| formula | space group | case | method | remark | result |
|---|---|---|---|---|---|
| Cr₂Si(0 0 1) surface | Pnma, No. 62 | - | ML-DFT (r2SCAN) | - | E_vac − E_F 4.36 eV |
| Y₂₇GeB₅₃ | P-6m2, No. 187 | - | ML-DFT (r2SCAN) | - | incompressibility 153 GPa |
| Sn₃Se₃S | P2₁/m, No. 11 | - | ML-DFT (r2SCAN) | - | hole effective mass 0.34 m_0 |
| CdCN₂ (01-12) covered by NaCl (100), lattice match 2 | - | - | ML-r²SCAN+rVV10 with HSE06 band edges | - | VBO (film − the substrate) -1.96 eV |
| Cs₂Hf₂CCl₃ | I4mm, No. 107 | - | ML-DFT (r2SCAN) | - | incompressibility 38.9 GPa |
| amorphous GeAsSbTeSe (atomic ratio Ge:As:Sb:Te:Se = 27:6:4:11:52) | - | - | ML-r²SCAN+D3 | a learned potential made the glass | energy of formation -0.12 eV/atom |
| Hf₂Ti₂NiBiP₂(2 2 1) surface | P4/mmm, No. 123 | - | ML-DFT (r2SCAN) | - | E_vac − E_F 3.98 eV |
| SrCoGa2O5 | P4/mmm | Ga and Co on each other's sites, charge: 0 | ML-r²SCAN+U | - | ΔE for site exchange of a nearby atom pair 0.92 eV |
| Zn(0001) on MgCO3(10−14) (calcite structure) | - | - | ML-r²SCAN+rVV10 | this method failed a lab check | ideal work of separation 0.36 J/m² |
| amorphous AsTeSe (atomic ratio As:Te:Se = 60:32:8) | - | - | an ML model of a learned potential | - | specific mass 5.03 g/cm³ |
| Ca3Mg2Zr9 | Immm | - | ML-DFT (r2SCAN) | - | intraband plasma frequency 2.08 eV |
| Cs₂KInF₆ | Fm-3m, No. 225 | - | ML-DFT (r2SCAN) | - | incompressibility 37.9 GPa |